All results below come from a machine-learned surrogate that estimates what the named method would give; none is a calculation or measurement. Some random noise has been added.

ML-predicted HSE06 predicts the binding energy (neutral pair relative to its separate neutral parts, positive if bound) for the nearest-neighbour configuration of the N_Si substitutional defect and one In atom in place of a host Ge atom in SiGe (F-43m) to be 1.9 eV.
Method: ML-predicted HSE06; property: complex binding energy (sum of the two neutral formation energies minus that of the neutral pair); structure: the nearest-neighbour configuration of substitutional Sn on the Si site and the In_Si substitutional defect in SiGe; value: 0.3 eV.
The interstitial detachment energy (cost of moving the added interstitial far from the cluster, all species neutral) that ML-predicted HSE06 assigns to the defect in silicon made by adding the Sc_i defect to a vacant site bordered by two Sb in substitutional positions is 2.36 eV.
When substitutional Hf adjacent to a single Si atom replacing Ge in Ge (Fd-3m) is treated with ML-predicted HSE06, the binding energy (separated minus paired, all defects neutral) is -0.4 eV.
We consider the Ga4V cluster in germanium after capturing interstitial Ni (remark: all defects neutral), for which the ML-predicted HSE06 stepwise interstitial binding energy is 2.12 eV.
With the ML-predicted HSE06 functional, the pair binding energy for a defect pair in SiGe with one F atom in place of a host Ge atom next to one Br atom in place of a host Ge atom (remark: all defects neutral) works out to 2.04 eV.
The ML-predicted HSE06 value of the defect-defect binding energy for Cr at an interstitial site paired with the H interstitial at nearest-neighbour distance in silicon (remark: all defects neutral) is 2.0 eV.
The value we adopt for the ML-predicted HSE06 binding energy (drop in energy from two distant neutral defects to one neutral pair) of a single C interstitial and one W atom in place of a host Ge atom in adjacent positions in the SiGe lattice is 2.55 eV.
Density functional theory with ML-predicted HSE06 puts the association energy (energy released on pairing, with all species neutral) for Sb on the Si sublattice next to Mn at a site normally held by Si in Si at 1.83 eV.
Modelling a pair of adjacent defects in SiGe (F-43m) comprising an interstitial Ta atom and one Nb atom in place of a host Si atom with ML-predicted HSE06, one finds that the pair dissociation energy (energy needed to split the neutral pair into isolated neutral defects) is 1.3 eV.
For the nearest-neighbour configuration of Al at a site normally held by Ge and one Mn atom in an interstitial position in germanium, ML-predicted HSE06 gives the binding energy (neutral pair relative to its separate neutral parts, positive if bound) as 1.20 eV.
